# Neural-network predictions for real and hypothetical materials (not calculations)

Task: estimate the ML-r2SCAN+rVV10 shifted to the HSE06 gap result for tetragonal LuSI (space group P4/nmm).
Answer: RI at 589 nm (polarization ⊥ c) 2.40

Task: estimate the ML-r2SCAN shifted to the HSE06 gap result for rhombohedral AgPF$_6$ (space group R-3).
Answer: RI at 589 nm (polarization ⊥ c) 1.44

Task: estimate the ML-r2SCAN+rVV10 shifted to the HSE06 gap result for rhombohedral Na$_4$HgP$_2$ (space group R-3m).
Answer: RI at 589 nm (polarization ⊥ c) 2.43

Q: What does ML-r2SCAN+U+rVV10 shifted to the HSE06 gap give for rhombohedral HgNiBr$_4$ (space group R-3m)?
A: The RI at 589 nm (polarization ⊥ c) is 2.26.

Q: What does ML-r2SCAN shifted to the HSE06 gap give for tetragonal BaHfOS$_2$ (space group P4/mmm)?
A: The RI at 589 nm (polarization ⊥ c) is 2.71.

Q: What does ML-r2SCAN+U+rVV10 shifted to the HSE06 gap give for trigonal KYMnI$_6$ (space group P312)?
A: The RI at 589 nm (polarization ⊥ c) is 2.05.

Task: estimate the ML-r2SCAN shifted to the HSE06 gap with spin–orbit coupling result for rhombohedral Ag$_3$Bi$_3$SiS$_8$ (space group R-3m).
Answer: RI at 589 nm (polarization ⊥ c) 4.61

Q: What does ML-r2SCAN shifted to the HSE06 gap give for tetragonal GeZn$_2$F$_8$ (space group P4/mmm)?
A: The RI at 589 nm (polarization ⊥ c) is 1.47.